Estimated by a model fitted to DFT

When Ir (111) deposited on AuI (001) is calculated with surrogate r2SCAN+rVV10 (remark: this method failed a lab check: work of separation), the separation work is 0.7 J/m².